Machine-learning estimates, not calculations

Q: What does surrogate HSE06 give for the nearest-neighbour pair of an interstitial Li atom and a single P atom replacing Ga in β-Ga2O3?
A: The energy lowering upon pairing, P_Ga(0) + Li_i(+1) → P_Ga–Li_i(+1) is 0.38 eV.

Task: estimate the ML-estimated HSE06 result for Ca substituting for Zr immediately neighbouring P on the O sublattice in monoclinic ZrO2.
Answer: binding energy (positive if they attract) (Ca_Zr(-2) + P_O(+2) → Ca_Zr–P_O(0)) 1.42 eV

Task: estimate the ML-HSE06 result for a Ga_Si substitution next to N replacing a Si atom in 4H-SiC (remark: shallow levels aren't counted).
Answer: 0/-1 thermodynamic level (from VBM) 2.49 eV

Q: What does ML-estimated HSE06 give for a Cu interstitial beside Ti at a Hf site in monoclinic HfO2 (remark: shallow levels aren't counted)?
A: The transition level above valence band (-1/-2) is 5.28 eV.

Task: estimate the ML-predicted HSE06 result for zinc replacing a silicon atom beside boron in place of one silicon atom in α-quartz SiO2 (space group P3221).
Answer: energy lowering upon pairing, B_Si(-1) + Zn_Si(-2) → B_Si–Zn_Si(-3) -1.76 eV

Q: What does ML-estimated HSE06 give for Sc substituting for Y in the first coordination shell of a single Ca atom replacing Y in C-type Y2O3 (remark: shallow levels aren't counted)?
A: The thermodynamic charge transition level (+1/0) from the valence band is 0.62 eV.

Task: estimate the ML-HSE06 result for the 1NN complex of Re at a site normally held by Al with substitutional Ba on the Al site in 2H-AlN (remark: shallow levels aren't counted).
Answer: ε(+3/+2) − E_V 0.13 eV

Q: What does ML-estimated HSE06 give for the 1NN complex of the Nb-on-Al substitution with La occupying one Al site in α-Al2O3?
A: The reaction energy gain for La_Al(0) + Nb_Al(-2) → La_Al–Nb_Al(-2) is 0.73 eV.

Task: estimate the ML-estimated HSE06 result for Na at an interstitial site with an empty O lattice site as its nearest neighbour in bixbyite Sc2O3.
Answer: binding energy (positive if they attract) (v_O(+1) + Na_i(+1) → v_O–Na_i(+2)) -0.13 eV

Task: estimate the ML-predicted HSE06 result for the 1NN complex of an interstitial Li atom with Lu substituting for La in hexagonal La2O3 (remark: shallow levels aren't counted).
Answer: +1/0 level, VBM-referenced 5.04 eV

Task: estimate the ML-HSE06 result for the B-on-Be substitution directly beside Ni at an interstitial site in wurtzite BeO (space group P63mc) (remark: shallow levels aren't counted).
Answer: transition level above valence band (+2/+1) 3.6 eV

Q: What does ML-predicted HSE06 give for the Al_In-Se_O pair in InGaZnO4 (space group P2/m) (an ordered alloy)?
A: The binding energy (attraction positive) for Al_In(0) + Se_O(0) → Al_In–Se_O(0) is 0.27 eV.